# Predictions of a model fitted to DFT for materials that may not exist (not simulated directly)

Crystal  Functional  Gibbs free energy of grain boundary segregation [eV]
Pb-doped Pd at 500 K  ML-r²SCAN  -0.4
As-doped W at 800 K  ML-r²SCAN  -1.8